Surrogate-model predictions

When the YRh$_2$(100) [Fd$\bar{3}$m]/LaS(100) [Fm$\bar{3}$m] interface is calculated with ML-predicted r2SCAN+rVV10, the work of separation is 1.99 J/m^2.

When the VNi$_3$(001) [I4/mmm]/Sr$_4$As$_2$O(001) [I4/mmm] interface is calculated with ML-predicted r2SCAN+rVV10 (remark: this method failed a lab check: work of separation), the work of separation is 1.53 J/m^2.

We ran ML-predicted r2SCAN+rVV10 on P63/mcm Hf5Ge3(10-10) on P-4m2 Ga2AsP(112) [zincblende (110)] (remark: this method failed a lab check: work of separation) and found that its work of separation is 2.6 J/m^2.

When the GaAs(111)B [F$\bar{4}$3m]/KHoS$_2$(0001) [R$\bar{3}$m] interface is calculated with ML-predicted r2SCAN+rVV10, the work of separation is 0.69 J/m^2.

When the ScTaO$_4$(110) [P2/c]/GdGaO$_3$(100) [Pnma] interface is calculated with ML-predicted r2SCAN+rVV10, the work of separation is 2.14 J/m^2.

We ran ML-predicted r2SCAN+rVV10 on the Ti$_2$C(111) [Fd$\bar{3}$m]/ThN(111) [Fm$\bar{3}$m] interface and found that its work of separation is 3.94 J/m^2.

When the Cu(111) [Fm$\bar{3}$m]/Sr$_2$TiO$_4$(110) [I4/mmm] interface is calculated with ML-predicted r2SCAN+rVV10 (remark: this method failed a lab check: work of separation), the work of separation is 0.97 J/m^2.

When the V$_3$Sb(110) [Pm$\bar{3}$n]/NbAu$_2$(11$\bar{2}$0) [P6/mmm] interface is calculated with ML-predicted r2SCAN+rVV10, the work of separation is 4.42 J/m^2.

When the Mg(10$\bar{1}$0) [P6$_3$/mmc]/AlP(110) [F$\bar{4}$3m] interface is calculated with ML-predicted r2SCAN+rVV10 (remark: this method failed a lab check: work of separation), the work of separation is 1.34 J/m^2.

We ran ML-predicted r2SCAN+rVV10 on the Li$_3$P(10$\bar{1}$0) [P6$_3$/mmc]/GaSb(111)B [F$\bar{4}$3m] interface and found that its work of separation is 0.98 J/m^2.